Estimated by a model fitted to DFT

Compound  Space group  Case  Functional  Remark  Result
cubic BAs  -  S substituting for As paired with a single F atom replacing As at nearest-neighbour distance  estimated HSE06  shallow levels aren't counted  0/-1 level relative to the VBM 1.21 eV
cubic Sc2O3  -  one Co atom in an interstitial position and Zn occupying one Sc site on neighbouring sites  surrogate HSE06  shallow levels aren't counted  ε(+3/+2) above the valence band maximum 0.15 eV
alpha-quartz GeO2  P3121  Mg at a site normally held by Ge with substitutional P on the O site as its nearest neighbour  estimated HSE06  shallow levels aren't counted  +3/+2 charge-state transition energy above the VBM 2.18 eV
3C-SiC  -  P on the Si site beside Cd on the C site  surrogate HSE06  shallow levels aren't counted  ε(+2/+1) referenced to the valence band edge 0.11 eV
monoclinic Ga2O3  -  nearest-neighbor pair of a F_i interstitial and B substituting for Ga  ML-estimated HSE06  shallow levels aren't counted  transition level above valence band (0/-1) 1.77 eV
diamond-cubic Ge  Fd-3m  Si_Ge-N_i pair  surrogate HSE06  shallow levels aren't counted  transition level above valence band (0/-1) 0.49 eV
α-Al2O3  R-3c  extra, interstitial Mn atom next to an O atom at an interstitial site  ML-HSE06  shallow levels aren't counted  ε(0/-1) above the valence band maximum 4.59 eV
beta-Si3N4  -  nearest-neighbor pair of a Fe atom at an interstitial site and Ge on the Si site  estimated HSE06  shallow levels aren't counted  position of the +1/0 level above the VBM 2.98 eV
diamond cubic Si  -  1NN complex of a single F interstitial with one Mn atom in an interstitial position  ML-estimated HSE06  shallow levels aren't counted  location of ε(+2/+1) above the valence band edge 0.09 eV
rock-salt MgO  -  Ca substituting for Mg paired with In at a Mg site  estimated HSE06  shallow levels aren't counted  transition level above valence band (0/-1) 6.51 eV
InGaZnO4  P2/m  Fe on the Ga sublattice with a vacant O site as its nearest neighbour, an ordered alloy  ML-estimated HSE06  shallow levels aren't counted  transition level above valence band (+1/-1) 2.8 eV
α-quartz SiO2  -  C occupying one O site as a nearest neighbour of interstitial Li  surrogate HSE06  shallow levels aren't counted  +3/+2 level relative to the VBM 1.06 eV